According to ML-r2SCAN+U, triclinic Mn3W2O11Se (space group P-1) (remark: without LO-TO splitting) has a top zone-centre optical mode of 960 1/cm.

According to ML-r2SCAN+rVV10, orthorhombic ZnHgS2 (space group Pmc2_1) (remark: without LO-TO splitting) has a top zone-centre optical mode of 326 1/cm.

According to ML-r2SCANh, triclinic Ag4Mn3Na2Te3O18 (space group P-1) (remark: without LO-TO splitting) has a top zone-centre optical mode of 733 1/cm.

According to ML-r2SCAN+rVV10, orthorhombic Ga4Be3Si3As3P7 (space group Cmcm) (remark: without LO-TO splitting) has a top zone-centre optical mode of 599 1/cm.

According to ML-r²SCAN, trigonal TcCuCaF8 (space group P312) (remark: without LO-TO splitting) has a top zone-centre optical mode of 596 1/cm.

According to ML-r2SCAN+rVV10, tetragonal AlHg2CuSe4 (space group I-4) (remark: without LO-TO splitting) has a top zone-centre optical mode of 357 1/cm.

At the ML-r²SCAN level, La3SbO7 (space group Cmcm) (remark: without LO-TO splitting) shows a top zone-centre optical mode of 728 1/cm.

According to ML-r²SCAN, orthorhombic TiCoS2 (space group Pnma) (remark: without LO-TO splitting) has a top zone-centre optical mode of 406 1/cm.

According to ML-r2SCAN+U, monoclinic TiMnNa2O4 (space group Pc) (remark: without LO-TO splitting) has a top zone-centre optical mode of 753 1/cm.

According to ML-r²SCAN, alpha-KLuW (remark: without LO-TO splitting) has a top zone-centre optical mode of 942 1/cm.

At the ML-r²SCAN level, orthorhombic YBa4SbO8 (space group Cmmm) (remark: without LO-TO splitting) shows a top zone-centre optical mode of 699 1/cm.

At the ML-r²SCAN level, triclinic GeGaO3F (space group P-1) (remark: without LO-TO splitting) shows a top zone-centre optical mode of 879 1/cm.

According to ML-r²SCAN, Sr2AuTaO6 (space group P21/m) (remark: without LO-TO splitting) has a top zone-centre optical mode of 825 1/cm.

According to ML-r2SCAN+rVV10, orthorhombic In31CrP32 (space group Cmm2) (remark: without LO-TO splitting) has a top zone-centre optical mode of 370 1/cm.

At the ML-r2SCAN+U level, rhombohedral LaCo3B4O12 (space group R32) (remark: without LO-TO splitting) shows a top zone-centre optical mode of 1355 1/cm.

At the ML-r2SCAN+rVV10 level, triclinic Hg6K3Se4Br19 (space group P-1) (remark: without LO-TO splitting) shows a top zone-centre optical mode of 267 1/cm.

According to ML-r²SCAN, rhombohedral CrGa3Mg2S8 (space group R-3m) (remark: without LO-TO splitting) has a top zone-centre optical mode of 390 1/cm.

According to ML-HSE06, hexagonal Nb3BiF6 (space group P6_3/mcm) (remark: without LO-TO splitting) has a top zone-centre optical mode of 522 1/cm.

According to ML-r²SCAN, monoclinic Hf2TlN3 (space group P2_1/m) (remark: without LO-TO splitting) has a top zone-centre optical mode of 712 1/cm.

According to ML-HSE06, rhombohedral La2MgTiO6 (lanthanum magnesium titanate) (space group R3) (remark: without LO-TO splitting) has a top zone-centre optical mode of 727 1/cm.

At the ML-r2SCAN+rVV10 level, monoclinic PuRb2O2Br4 (space group C2/m) (remark: without LO-TO splitting) shows a top zone-centre optical mode of 970 1/cm.

At the ML-r2SCAN+U level, Gd3MnTlVI12 (space group Cc) (remark: without LO-TO splitting) shows a top zone-centre optical mode of 188 1/cm.

At the ML-HSE06 level, orthorhombic PdCe4O9 (space group Fmmm) (remark: without LO-TO splitting) shows a top zone-centre optical mode of 645 1/cm.

At the ML-r²SCAN level, monoclinic AlBO3 (aluminum orthoborate) (space group P2_1/c) (remark: without LO-TO splitting) shows a top zone-centre optical mode of 1338 1/cm.